bcc Rh, Rh vacancy migration, path: the easiest / ML-r2SCAN on a learned potential's paths / migration energy 1.75 eV
Mn₂Si₃TcPt₃O₁₈ [R3c, #161], O vacancy migration, ion charge: -2, path: the easiest / ML-HSE06 on a learned potential's paths / migration energy 1.45 eV
cubic CuKF₃, F vacancy migration, ion charge: -1, path: the easiest / ML-HSE06 on a learned potential's paths / migration energy 0.28 eV
cation-ordered wurtzite WZn₃N₄, Zn hopping between interstitial positions, ion charge: 2, path: the easiest / ML-HSE06 on a learned potential's paths / migration energy 0.27 eV
Sr2(CN2)F2 [P63/mmc], F migration by the vacancy mechanism, charge: -1, path: the easiest / ML-r2SCAN on a learned potential's paths / migration energy 0.68 eV
C₁₄H₁₄S₂ [P2₁, #4], H vacancy migration, ion charge: 1, path: the easiest / ML-HSE06 on a learned potential's paths / migration energy 0.62 eV
Ti₂Fe₄BaO₁₁ [C2/c, #15], Ba hopping between interstitial positions, ion charge: 1, path: the easiest / ML-HSE06 on a learned potential's paths / migration energy 1.86 eV
BaCaPd [P21/m], Ba migration by the interstitial mechanism, path: the easiest / ML-r2SCAN on a learned potential's paths / migration energy 0.32 eV
Y2C2Te [I41/amd], Y migration by the vacancy mechanism, path: the easiest / ML-r2SCAN on a learned potential's paths / migration energy 1.64 eV
MnHo₂Ge₆ [C2/m, #12], Mn hopping between interstitial positions, path: the easiest / ML-r2SCAN on a learned potential's paths / migration energy 0.79 eV
Al4SbP3 [P-43m], Al migration by the interstitial mechanism, charge: 3, path: the easiest / ML-r2SCAN+rVV10 on a learned potential's paths / migration energy 0.93 eV
Gd2O3 [Ia-3], O migration by the vacancy mechanism, charge: -2, path: the easiest / ML-r2SCAN on a learned potential's paths / migration energy 0.92 eV
MgSiAs₂ [I-42d, #122], Mg hopping between interstitial positions, ion charge: 2, path: the easiest / ML-r2SCAN on a learned potential's paths / migration energy 0.29 eV
NbScO₄ [C2/m, #12], Sc vacancy migration, ion charge: 3, path: the easiest / ML-HSE06 on a learned potential's paths / migration energy 1.80 eV
Ca2ScNbO6 [P21/c], O migration by the vacancy mechanism, charge: -2, path: the easiest / ML-HSE06 on a learned potential's paths / migration energy 0.86 eV
HfSi₂ [Cmcm, #63], Si vacancy migration, path: the easiest / ML-r2SCAN on a learned potential's paths / migration energy 0.30 eV
AlNaP [C2/m, #12], Al vacancy migration, ion charge: 2, path: the easiest / ML-r2SCAN on a learned potential's paths / migration energy 1.00 eV
Hf₄KSe₈ [R-3m, #166], K vacancy migration, path: the easiest / ML-r2SCAN on a learned potential's paths / migration energy 0.86 eV
zinc blende AlN, N vacancy migration, ion charge: -3, path: the easiest / ML-HSE06 on a learned potential's paths / migration energy 3.14 eV
MoCuMn₃ [Pm-3m, #221], Cu hopping between interstitial positions, path: the easiest / ML-r2SCAN on a learned potential's paths / migration energy 0.36 eV
BeAg₂SiSe₄ [I-4, #82], Si vacancy migration, ion charge: 1, path: the easiest / ML-r2SCAN on a learned potential's paths / migration energy 1.21 eV
InSiTe2 [P4/mmm], Te migration by the vacancy mechanism, charge: -2, path: the easiest / ML-r2SCAN+rVV10 on a learned potential's paths / migration energy 0.81 eV
AuCd₃Zn₄AlSe₄S₅ [Pmc2₁, #26], Cd hopping between interstitial positions, ion charge: 1, path: the easiest / ML-HSE06 on a learned potential's paths / migration energy 0.41 eV
Fe₂Y₂Sr₃O₈ [I4/mmm, #139], Y hopping between interstitial positions, ion charge: 3, path: the easiest / ML-r2SCAN+U on a learned potential's paths / migration energy 2.00 eV
SnTi₂O₆ [Pbcn, #60], O vacancy migration, ion charge: -2, path: the easiest / ML-HSE06 on a learned potential's paths / migration energy 1.08 eV
HfSiTe4 [Cmc21], Hf migration by the interstitial mechanism, charge: 3, path: the easiest / ML-HSE06 on a learned potential's paths / migration energy 1.15 eV
C₄H₁₂AuNSe₅ [Cc, #9], Au vacancy migration, ion charge: 1, path: the easiest / ML-HSE06 on a learned potential's paths / migration energy 0.61 eV
BaPbHgO2I2 [Cm], Pb migration by the vacancy mechanism, charge: 2, path: the easiest / ML-r2SCAN on a learned potential's paths / migration energy 1.56 eV
WAl [Fd-3m], Al migration by the vacancy mechanism, path: the easiest / ML-r2SCAN on a learned potential's paths / migration energy 0.59 eV
AlInCu₄O₇ [P6₃/mmc, #194], Cu hopping between interstitial positions, ion charge: 2, path: the easiest / ML-r2SCAN on a learned potential's paths / migration energy 0.49 eV
PdAs₂ [C2/c, #15], As hopping between interstitial positions, path: the easiest / ML-r2SCAN on a learned potential's paths / migration energy 0.62 eV